Learned estimates of DFT results:

Calculations on PtSi$_2$S$_6$ (space group C2/m, monoclinic) with ML-r2SCAN+rVV10 yield an effective mass of electrons of 0.7 mₑ. With ML-r2SCAN+rVV10, we obtain for CaGa$_4$O$_7$ (space group C2/c, monoclinic) an effective mass of electrons of 0.4 mₑ. With ML-r2SCAN+U, we obtain for NbVO$_4$ (space group I4$_1$/a, tetragonal) an effective mass of electrons of 2.1 mₑ. With ML-r2SCAN+U, we obtain for VCe$_2$O$_6$ (space group Imma, orthorhombic) an effective mass of electrons of 17 mₑ. Calculations on K2SnF6 (space group Fm-3m) with ML-DFT-r2SCAN yield an effective mass of electrons of 0.7 mₑ. With ML-DFT-r2SCAN, we obtain for Hg2Ta2O7 (space group P-1) an effective mass of electrons of 0.7 mₑ. Calculations on Bi$_2$ZrO$_5$ (space group Pnma, orthorhombic) with ML-r2SCAN+rVV10 yield an effective mass of electrons of 0.5 mₑ. With ML-r2SCAN+rVV10, we obtain for ordered Cs$_{0.5}$K$_{0.5}$I (space group P1, triclinic) an effective mass of electrons of 0.4 mₑ. With ML-DFT-r2SCAN, we obtain for LuIn3Ag2Se2OF8 (space group P-1) an effective mass of electrons of 0.4 mₑ. With ML-DFT-r2SCAN, we obtain for Y$_3$NbO$_7$ (space group C2/m, monoclinic) an effective mass of electrons of 2.0 mₑ. With ML-r2SCAN+rVV10, we obtain for Be5Sb2Te4 (space group I41/amd) an effective mass of electrons of 0.4 mₑ. With ML-DFT-r2SCAN, we obtain for MgSc6SiO12 (space group Cc) an effective mass of electrons of 3 mₑ. With ML-r2SCAN+U, we obtain for BaGaCrO$_5$ (space group C222$_1$, orthorhombic) an effective mass of electrons of 6 mₑ. With ML-r2SCAN+rVV10, we obtain for La$_3$Gd$_3$YLuCl$_{24}$ (space group I4mm, tetragonal) an effective mass of electrons of 33 mₑ. With ML-DFT-r2SCAN, we obtain for cubic double perovskite Sr$_2$CaWO$_6$ an effective mass of electrons of 0.9 mₑ. With ML-DFT-r2SCAN, we obtain for MgTaO3 (space group R32) an effective mass of electrons of 3 mₑ. With ML-r2SCAN+rVV10, we obtain for yellow-phase RbPbI$_3$ an effective mass of electrons of 0.6 mₑ. Calculations on PbUF$_6$ (space group Fm$\bar{3}$m, cubic) with ML-DFT-r2SCAN yield an effective mass of electrons of 13 mₑ. With ML-DFT-r2SCAN, we obtain for NaAg(NO2)2 (space group Fdd2) an effective mass of electrons of 6 mₑ. Calculations on Tl$_2$CaMgCl$_6$ (space group C2/m, monoclinic) with ML-r2SCAN+rVV10 yield an effective mass of electrons of 0.6 mₑ. Calculations on C$_{15}$H$_{15}$MnN$_4$O$_5$ (space group P$\bar{1}$, triclinic) with ML-r2SCAN+rVV10 yield an effective mass of electrons of 8 mₑ. Calculations on MgF$_2$ (space group P4$_2$/mnm, tetragonal) with ML-r2SCAN+rVV10 yield an effective mass of electrons of 0.5 mₑ. With ML-DFT-r2SCAN, we obtain for Pb2MoO5 (space group C2/m) an effective mass of electrons of 1.3 mₑ. With ML-r2SCAN+U, we obtain for Na$_8$Os$_4$O$_{11}$ (space group P2$_1$/c, monoclinic) an effective mass of electrons of 11 mₑ. Calculations on Rb4In6Te5Se5 (space group P-1) with ML-r2SCAN+rVV10 yield an effective mass of electrons of 0.4 mₑ. With ML-r2SCAN+rVV10, we obtain for AgZn$_2$InS$_4$ (space group I$\bar{4}$, tetragonal) an effective mass of electrons of 0.19 mₑ. With ML-r2SCAN+rVV10, we obtain for C8H10F3N3O3 (space group P-1) an effective mass of electrons of 7 mₑ. Calculations on Mg2GaPN4 (space group I-42m) with ML-HSE06 with spin-orbit coupling where it matters, over all directions yield an effective mass of electrons of 0.3 mₑ. Calculations on Sr3BiO5 (space group C2/c) with ML-DFT-r2SCAN yield an effective mass of electrons of 1.0 mₑ. Calculations on RhICl2 (space group C2/m) with ML-r2SCAN+U+rVV10 yield an effective mass of electrons of 1.6 mₑ. Calculations on Cs$_2$SiO$_2$(OH)$_2$ (space group Fmmm, orthorhombic) with ML-DFT-r2SCAN yield an effective mass of electrons of 0.4 mₑ. Calculations on RaAl2Zn2Se6 (space group Pnma) with ML-r2SCAN+rVV10 yield an effective mass of electrons of 0.26 mₑ.